Surrogate-model predictions

| compound | method | remark | work of separation [J/m²] |
|---|---|---|---|
| Fm-3m Pb(110) on Pm-3m Ti3InN(110) | estimated r2SCAN+rVV10 | - | 2.48 |
| Pm-3m TmIn3(111) on P63/mmc Tm(0001) | estimated r2SCAN+rVV10 | - | 2.47 |
| MgMoN2(10-12) on a NiO(100) substrate | estimated r2SCAN+rVV10 | - | 1.34 |
| Ni3Ge(100) on a Sr3Ti2O7(001) substrate | estimated r2SCAN+rVV10 | this method failed a lab check: work of separation | 1.42 |
| Ti2InN(0001) on a Nb5N6(0001) substrate | estimated r2SCAN+rVV10 | - | 2.4 |
| Bi(0001) on a HfRu(110) substrate | estimated r2SCAN+rVV10 | - | 1.83 |
| Be(0001) on top of N-terminated δ-MoN-type MoN(11−20) | estimated r2SCAN+rVV10 | this method has passed no lab check, and failed one on pairs that react | 2.45 |
| RuAl(111) on a TaB2(0001) substrate | estimated r2SCAN+rVV10 | - | 5.29 |
| P41212 SiO2(001) on R-3c InF3(10-14) | estimated r2SCAN+rVV10 | - | 2.36 |
| P-62m TaN(10-10) on P4/nmm BiOCl(001) | estimated r2SCAN+rVV10 | this method failed a lab check: work of separation | 0.88 |
| WSi2(110) on a ZnTiO3(0001) substrate | estimated r2SCAN+rVV10 | this method failed a lab check: work of separation | 1.17 |
| Ni3B(010) on a HfSe2(0001) substrate | estimated r2SCAN+rVV10 | this method failed a lab check: work of separation | 1.53 |
| VN(100) on a Th(110) substrate | estimated r2SCAN+rVV10 | - | 2.23 |
| BaPd(111) on a hexagonal MoTe2(0001) substrate | estimated r2SCAN+rVV10 | this method failed a lab check: work of separation | 0.76 |
| Cu3Sn(100) on an AlPO4(0001) substrate | estimated r2SCAN+rVV10 | this method failed a lab check: work of separation | 0.95 |
| TeO2(101) on a TeO3(10-11) substrate | estimated r2SCAN+rVV10 | - | 1.12 |
| P6222 NbSi2(10-10) on Pa-3 PtP2(110) | estimated r2SCAN+rVV10 | this method failed a lab check: work of separation | 2.8 |
| Mo(110) on top of rock salt-type NaF(001) | estimated r2SCAN+rVV10 | this method failed a lab check: a work of adhesion's change between two substrates | 0.36 |
| Ni(001) on Ti-ended Ti3AlC2(0001) (312 MAX structure) | estimated r2SCAN+rVV10 | this method has passed no lab check, and failed one on pairs that react | 5.29 |
| In(101) on top of wolframite-type MgWO4(−111) | estimated r2SCAN+rVV10 | this method failed a lab check: a work of adhesion's change between two substrates | 0.38 |
| Ir2Si(001) on an ilmenite-type CaSnO3(10-14) substrate | estimated r2SCAN+rVV10 | this method failed a lab check: work of separation | 1.92 |
| Cd(10-11) on a GaSb(110) substrate | estimated r2SCAN+rVV10 | this method failed a lab check: work of separation | 0.99 |
| P6/mmm YSi2(10-10) on Fm-3m Ag(110) | estimated r2SCAN+rVV10 | - | 1.8 |
| DyH2(111) on a VTc(111) substrate | estimated r2SCAN+rVV10 | - | 2.72 |